Machine-learning estimates, not calculations

a NbRh3(110)/CaS(100) stack was studied in surrogate r²SCAN+rVV10 (remark: this method failed a lab check: work of separation), where its work of separation equals 1.53 J/m².

a CuAu3(100)/InSb(100) stack was studied in surrogate r²SCAN+rVV10 (remark: this method failed a lab check: work of separation), where its work of separation equals 2.03 J/m².

Within surrogate r²SCAN+rVV10, a Pt2Si(100)/K2UO4(001) stack (remark: this method failed a lab check: work of separation) is found to have a work of separation of 0.52 J/m².

a TaN(10-10) [P-6m2]/Li2Te(111) stack was studied in surrogate r²SCAN+rVV10 (remark: this method failed a lab check: work of separation), where its work of separation equals 0.5 J/m².

Within surrogate r²SCAN+rVV10, an AlInN2(010) [wurtzite (10-10)]/NiBr2(0001) stack is found to have a work of separation of 0.4 J/m².

Within surrogate r²SCAN+rVV10, an YB12(110)/cubic C(110) stack (remark: this method failed a lab check: work of separation) is found to have a work of separation of 5.53 J/m².

Within surrogate r²SCAN+rVV10, a MnBi(10-10)/Ca(100) stack is found to have a work of separation of 1.66 J/m².

a CaMg2Bi2(0001)/GdGaO3(110) stack was studied in surrogate r²SCAN+rVV10, where its work of separation equals 1.28 J/m².

Within surrogate r²SCAN+rVV10, a TaS2(0001)/SrZn2P2(0001) stack (remark: this method failed a lab check: work of separation) is found to have a work of separation of 0.55 J/m².

Within surrogate r²SCAN+rVV10, Pm-3m ErMg(100) on I4/mmm Ba2ZnN2(001) (remark: this method failed a lab check: work of separation) is found to have a work of separation of 1.7 J/m².

a NbAs2(001)/Ca(111) stack was studied in surrogate r²SCAN+rVV10, where its work of separation equals 2.97 J/m².

a KErS2(0001)/MgAl2Se4(0001) stack was studied in surrogate r²SCAN+rVV10, where its work of separation equals 0.21 J/m².

Within surrogate r²SCAN+rVV10, P63/mmc Os(0001) on Pnma GeSe(100) (remark: this method failed a lab check: work of separation) is found to have a work of separation of 2.03 J/m².

Within surrogate r²SCAN+rVV10, Al(111) on MoC(10−10) (tungsten carbide structure) (remark: this method has passed no lab check, and failed one on pairs that react) is found to have a work of separation of 3.37 J/m².

a B13C2(01-12)/Pr2O2S(01-11) stack was studied in surrogate r²SCAN+rVV10 (remark: this method failed a lab check: work of separation), where its work of separation equals 1.74 J/m².

I4/mcm W5Si3(110) on F-43m BeS(110) was studied in surrogate r²SCAN+rVV10 (remark: this method failed a lab check: work of separation), where its work of separation equals 1.29 J/m².